Ba3Ca2Co2 in C2/m by ML-r2SCAN → elastic shear modulus 8.3 GPa
tetragonal Ca2Co3As4 in P-4m2 by ML-r2SCAN → elastic shear modulus 51 GPa
BeLa2O4 in P-3m1 by ML-r2SCAN → elastic shear modulus 50 GPa
monoclinic Na4ZnTeO6 in C2 by ML-r2SCAN+U → elastic shear modulus 50 GPa